Estimates for ideal, clean interfaces

cubic Cu3TaSe4 (110) grown on rhombohedral KNdTe2 (10-14) by ML-r²SCAN+rVV10 => interfacial work of separation 0.61 J/m2
trigonal NiTe2 (0001) grown on orthorhombic Pb3O4 (100) by ML-r²SCAN+rVV10 (remark: this method failed a lab check: work of separation) => interfacial work of separation 0.4 J/m2
orthorhombic PtSi (100) grown on MAX-phase Ti2GaN (0001) by ML-r²SCAN+rVV10 => interfacial work of separation 4.44 J/m2
I4/mcm BaTe2(112) on P4/mmm K2PdCl4(201) by ML-r²SCAN+rVV10 => interfacial work of separation 0.32 J/m2
P63/mmc Be(0001) on P4/nmm BaHCl(001) by ML-r²SCAN+rVV10 (remark: this method failed a lab check: work of separation) => interfacial work of separation 0.42 J/m2
Sr (001)–Mo-ended Mo3Si (110) interface by ML-r²SCAN+rVV10 (remark: this method has passed no lab check, and failed one on pairs that react) => interfacial work of separation 2.28 J/m2
hexagonal ScAl3C3 (10-10) grown on cubic Si (111) by ML-r²SCAN+rVV10 => interfacial work of separation 1.5 J/m2
Co (0001)–Ti-ended Ti2GaC (0001) interface by ML-r²SCAN+rVV10 (remark: this method has passed no lab check, and failed one on pairs that react) => interfacial work of separation 4.9 J/m2
Mg(0001) on TiSi2(111) (C49 structure) by ML-r²SCAN+rVV10 (remark: this method has passed no lab check, and failed one on pairs that react) => interfacial work of separation 1.64 J/m2
Al(001) on TaB(101) (CrB structure) by ML-r²SCAN+rVV10 (remark: this method has passed no lab check, and failed one on pairs that react) => interfacial work of separation 3.11 J/m2
Fm-3m TaN(100) on Pnnm OsSb2(101) by ML-r²SCAN+rVV10 (remark: this method failed a lab check: work of separation) => interfacial work of separation 2.28 J/m2
cubic LaRh2 (110) grown on tetragonal TiH2 (101) by ML-r²SCAN+rVV10 => interfacial work of separation 2.79 J/m2